1. Y3Pt12In (P4/mmm): ML-DFT (r2SCAN) lowest plasma frequency 3.00 eV